Estimated by a model fitted to DFT

Crystal & Symmetry & Case & Theory & Result \\
\hline
wurtzite AlN & P63mc & vacancy of Al next to a vacancy of Al & estimated HSE & binding energy (> 0 is attractive) for V(Al)[-3] + V(Al)[-2] -> (V(Al)-V(Al))[-5] -1.85 eV \\
4H-carborundum & P63mc & K(i)-B(Si) & ML-estimated HSE & binding energy (> 0 is attractive) for neutral defects 3.78 eV \\
ordered Hf0.5Zr0.5O2 & Pc & Mn(Hf)-Ga(Hf), ordered alloy structure & estimated HSE & binding energy (> 0 is attractive) for Fermi energy at the conduction band edge -0.79 eV \\
bixbyite indium sesquioxide & Ia-3 & H(i)-Al(In) & surrogate HSE & binding energy (> 0 is attractive) for neutral defects 0.23 eV \\